Calculated results with some random noise added

We ran approximate HSE06 on a single Li atom replacing Al adjacent to Mg occupying one Al site in w-AlN and found that its complex binding energy, Li_Al(+1) + Mg_Al(0) → Li_Al–Mg_Al(+1) is 0.05 eV.
We ran approximate HSE06 on a complex of a F_i interstitial and an O_i interstitial in SiGe, ordered as zinc blende (the real alloy is random) (remark: F_i(+1) can rearrange into a lower defect; F_i can rearrange into a lower defect) and found that its pair binding energy (F_i(+1) + O_i(0) → F_i–O_i(+1)) is 0.86 eV.
We ran approximate HSE06 on Li at a Zn site in crystalline InGaZnO4, with Ga and Zn ordered in rows and found that its ε(0/-1) above the valence band maximum is 0.02 eV.
We ran approximate HSE06 on a nearest-neighbor pair of a vacant O site and a Mg_Si substitution in low quartz (SiO2) (remark: the host may rearrange around Mg_Si–v_O(+2); a lower state of Mg_Si–v_O(+2) may be missing; Mg_Si–v_O(+2) may not be converged) and found that its transition level above valence band (+2/+1) is 0.65 eV.
When Ca substituting for Y and the Y monovacancy on neighbouring sites in bixbyite Y2O3 is calculated with approximate HSE06 (remark: Ca_Y–v_Y(-4) may not be converged), the -3/-4 charge-state transition energy above the VBM is 2.72 eV.
When Mg on Hf's site next to Si on Hf's site in polar orthorhombic HfO2 is calculated with approximate HSE06, the pair binding energy (Mg_Hf(-2) + Si_Hf(0) → Mg_Hf–Si_Hf(-2)) is 0.29 eV.
We ran approximate HSE06 on a nearest-neighbor pair of a H atom at an interstitial site and a La_Hf substitution in Hf0.5Zr0.5O2 in hafnia's polar orthorhombic form, with Hf and Zr in alternate (001) planes (remark: the host may rearrange around La_Hf–H_i(+2); the host may rearrange around La_Hf(+1)) and found that its binding energy (attraction positive) for La_Hf(+1) + H_i(+1) → La_Hf–H_i(+2) is 0.09 eV.
We ran approximate HSE06 on aluminum on the magnesium site next to a boron atom occupying a magnesium site in periclase (MgO) (remark: Al_Mg–B_Mg can rearrange into a lower defect) and found that its binding energy (positive if they attract) (Al_Mg(+1) + B_Mg(+1) → Al_Mg–B_Mg(+2)) is 0.02 eV.
When the Al_Zr substitutional defect and substitutional Ca on the Zr site on neighbouring sites in monoclinic ZrO2 is calculated with approximate HSE06 (remark: the host may rearrange around Al_Zr–Ca_Zr(-1); the host may rearrange around Ca_Zr(0)), the binding energy (positive if they attract) (Al_Zr(-1) + Ca_Zr(0) → Al_Zr–Ca_Zr(-1)) is 1.46 eV.
When C substituting for O with Hf occupying one In site as its nearest neighbour in cubic In2O3 is calculated with approximate HSE06, the binding energy with the Fermi level at the conduction band's bottom is -0.57 eV.
When one Si atom in place of a host As atom immediately neighbouring Mg substituting for Ga in zinc-blende GaAs is calculated with approximate HSE06, the distance of the 0/-1 level below the conduction band is 1.14 eV.
We ran approximate HSE06 on the In_Ga-N_i complex in wurtzite GaN [P63mc] and found that its binding energy (positive if they attract) (between neutral defects) is -0.33 eV.